Machine-learning estimates for real and hypothetical materials:

When a bilayer of AcH3 is calculated with ML-r2SCAN+rVV10 (remark: this method failed a lab check), the work of adhesion is 0.365 J/m^2.
When GdIn2 (space group Fd-3m) is calculated with ML-DFT (PBEsol), the electron-phonon resistivity at 300 K is 40.5 uOhm cm.
When vacancy-mediated Ca self-diffusion in LiCa2Cu4FeO8 (space group P-4m2, #115) (ion charge: 2, path: the easiest) is calculated with ML-HSE06 on a learned potential's paths, the E_m is 1.63 eV.
We ran ML-HSE06 hybrid DFT on CrHf3Se6 (space group Pmmm, #47) and found that its estimated E_g is 0.00 eV.